The following values are all machine-learning estimates of the named functional's results, rather than calculations or measurements. Some random noise has been added.

The best-site segregation energy that estimated r²SCAN assigns to tellurium on the Ge sublattice at the boundary between Ge(100) and a film of GdSi (remark: an idealized interface) is about -4.1 eV.
For an interstitial platinum atom at the junction of amorphous Al0.6Hf0.4O1.7 and SiGe(100) (remark: an idealized interface; a learned potential made the glass), the bulk-to-interface segregation energy expected from estimated r²SCAN is about -0.5 eV.
Next is a single hafnium interstitial at an interface site in the Ca/SiGe(100) stack (remark: an idealized interface), where estimated r²SCAN puts the best-site segregation energy (interface minus semiconductor interior) at -1.1 eV.
For an extra sodium atom between lattice sites at the interface of Si(100) with an overlayer of TiAl3 (D022) (remark: an idealized interface), the estimated r²SCAN interface segregation energy (lowest-energy interface site minus semiconductor bulk site) is about -0.7 eV.
Checked the estimated r²SCAN best-site segregation energy (interface minus semiconductor interior) for a single hafnium interstitial at the Si(100) face beneath a layer of ZrGe2 (C49) (remark: an idealized interface) and got -1.9 eV.
At the estimated r²SCAN level, the interfacial segregation energy (energy at the preferred interface site, taking the semiconductor interior as zero) for a single aluminum atom replacing Si at the interface of Rh on Si(111) (remark: an idealized interface) is -1.6 eV.
We consider interstitial iron where ZrGe meets Ge(110) (remark: an idealized interface), for which the estimated r²SCAN dopant segregation energy (positive if the dopant prefers the semiconductor interior to every interface site) is about -3.21 eV.
